Every entry in this file is a machine-learned estimate of what the listed functional would return, not a calculated or measured result. Some random noise has been added.

Going by surrogate HSE06 hybrid DFT, the binding energy of the complex (neutral defects, positive if bound) for a Fe_Si-Ti_i pair in diamond cubic silicon should be about 2.15 eV.
The surrogate HSE06 hybrid DFT functional places the attachment energy (one extra neutral interstitial joining a neutral cluster, positive if bound) for the B interstitial attached to a single Sb4V defect in diamond cubic Si at 4.1 eV.
Q: What is the surrogate HSE06 hybrid DFT binding energy of the added interstitial for a complex of one vacancy and three C on adjoining lattice sites in diamond-cubic germanium (Fd-3m) after capturing an interstitial W atom (remark: all defects neutral)? A: 5.0 eV.
The surrogate HSE06 hybrid DFT data give the interstitial-to-cluster binding energy for a cluster of one N substituted next to a vacancy in silicon with one B atom in an interstitial position attached (remark: all defects neutral) as 5.5 eV.
According to surrogate HSE06 hybrid DFT, the interstitial trapping energy (energy before capture minus energy after, neutral charge states throughout) for an extra Co atom between lattice sites added to a vacancy whose nearest neighbours include four Zn in diamond cubic elemental silicon equals about 1.91 eV.
In this work, the binding energy (positive if they attract) (between neutral defects) for As on Ge's site next to interstitial Ta in zinc-blende SiGe (F-43m, an ordered alloy) at the surrogate HSE06 hybrid DFT level is about 0.0 eV.
